Calculated results with some random noise added

{"formula": "SnO2", "case": "interstitially diffusing Ta carrying total charge +3, rutile", "xc": "approximate r2SCAN", "remark": "At the lowest form or the saddle a carrier is only weakly bound, and spreads over much of the supercell", "diffusion barrier (within the (0 0 1) plane) [eV]": 2.1}